Machine-learning estimates, not calculations

* InP (F-43m), N migration by the interstitial mechanism, zinc-blende, charge -1: ML-predicted HSE06 migration barrier 1.71 eV
* monoclinic hafnium(IV) oxide, migration of the Br<sub>O</sub>–V<sub>O</sub> pair, -1 charge state: ML-predicted r2SCAN migration barrier 3.28 eV
* wurtzite GaN (P63mc), Al on Ga's site next to interstitial C: ML-predicted HSE06 (remark: shallow levels aren't counted) transition level above valence band (+1/0) 1.84 eV
* monoclinic zirconium(IV) oxide, zinc-chromium pair (Zn<sub>Zr</sub>–Cr<sub>i</sub>): ML-predicted HSE06 binding energy (positive if they attract) (Zn_Zr(-2) + Cr_i(0) → Zn_Zr–Cr_i(-2)) 0.73 eV
* monoclinic HfZrO<sub>4</sub> (hafnium zirconate) (Pc, #7), barium-manganese pair (Ba<sub>Zr</sub>–Mn<sub>Hf</sub>), atomically ordered alloy: ML-estimated HSE06 (remark: shallow levels aren't counted) transition level above valence band (-3/-4) 3.39 eV
* 3C-carborundum (F-43m, #216), beryllium-niobium pair (Be<sub>C</sub>–Nb<sub>C</sub>): ML-HSE06 binding energy (positive if they attract) (Fermi level at the conduction band's bottom) 1.23 eV
* α-quartz GeO2 (P3121), As on O's site next to Ti on Ge's site: surrogate HSE06 binding energy (positive if they attract) (As_O(+2) + Ti_Ge(0) → As_O–Ti_Ge(+2)) 0.85 eV
* bixbyite diindium trioxide (Ia-3, #206), manganese-zirconium pair (Mn<sub>In</sub>–Zr<sub>In</sub>): ML-HSE06 (remark: shallow levels aren't counted) transition level above valence band (+3/+2) 0.2 eV
* zinc-blende SiGe, tin-manganese pair (Sn<sub>Ge</sub>–Mn<sub>i</sub>), atomically ordered alloy: surrogate HSE06 (remark: shallow levels aren't counted) transition level below conduction band (+2/+1) 0.91 eV
* theta-aluminum(III) oxide, nitrogen-yttrium pair (N<sub>O</sub>–Y<sub>Al</sub>): surrogate HSE06 binding energy (positive if they attract) (N_O(+3) + Y_Al(0) → N_O–Y_Al(+3)) 0.39 eV
* c-boron nitride, iron-vacancy pair (Fe<sub>B</sub>–V<sub>B</sub>): ML-predicted HSE06 binding energy (positive if they attract) (Fermi level at the conduction band's bottom) -0.45 eV
* α-quartz silicon(IV) oxide (P3<sub>2</sub>21, #154), sodium-oxygen pair (Na<sub>i</sub>–O<sub>i</sub>): estimated HSE06 binding energy (positive if they attract) (Na_i(+1) + O_i(-1) → Na_i–O_i(0)) 1.59 eV